- La$_{2}$GaCo$_{5}$Ni$_{6}$B$_{3}$ in R-3m, #166: ML-r2SCAN+rVV10 estimated bandgap 0.00 eV
- P42/mnm Bi2MgO6(110) on P2/c MgWO4(110): ML-r2SCAN+rVV10 with HSE06 band edges valence band discontinuity ΔE$_{v}$ (positive if higher in Bi$_{2}$MgO$_{6}$) -0.10 eV
- a-Al$_{2}$O$_{3}$ with a TcCo overlayer: ML-r2SCAN (remark: a learned potential made the glass; this method failed a lab check) effective work function (EWF) 4.36 eV
- beryllium(10-10)/SrGeTeO$_{6}$(11-22) contact: ML-r2SCAN+rVV10 with HSE06 band edges (remark: this method failed a lab check) electron Schottky barrier 0.69 eV
- body-centered tetragonal In, dilute solid solution of cobalt: ML-r2SCAN enthalpy of solution from the pure element 1.48 eV
- Zr$_{5}$B$_{3}$ in Cmcm, #63: ML-r2SCAN enthalpy of formation -0.51 eV atom⁻¹
- Li$_{16}$PtIn$_{15}$Te$_{24}$Se$_{8}$ in P1, #1: ML-r2SCAN+rVV10 bulk modulus 28.0 GPa
- Zr$_{4}$GeTa$_{2}$O$_{14}$ in P2$_{1}$/m, #11: ML-HSE06 optical permittivity ε$_{opt}$ 4.76
- monolayer lead iodide/platinum(110): ML-r2SCAN+rVV10 unrelaxed W$_{sep}$ 1.36 J/m²
- ordered Al$_{6}$CuSb$_{1.5}$P$_{1.5}$Ru$_{2}$ in Cc, #9: ML-r2SCAN high-frequency dielectric constant ε$_{∞}$ (r2SCAN) 18.6
- C$_{6}$H$_{5}$O$_{3}$PSn in Cmcm, #63: ML-r2SCAN m$_{e}$* 2.14 m_0
- lanthanum indate (001) covered by indium(101): ML-r2SCAN+rVV10 with HSE06 band edges electron Schottky barrier 1.37 eV
- amorphous Pd92Sr8 oxynitride with 32% N: ML-r2SCAN (remark: a learned potential made the glass) estimated band gap including tail states 1.94 eV
- CaMgGe$_{2}$Se$_{2}$ (10-12) in P-3m1, #164: ML-r2SCAN+rVV10 WF 3.81 eV
- BaAu2F8 in I422: ML-HSE06 estimated bandgap 4.58 eV
- Pb3Te2Br2 in Cmcm: ML-r2SCAN+rVV10 estimated bandgap 1.25 eV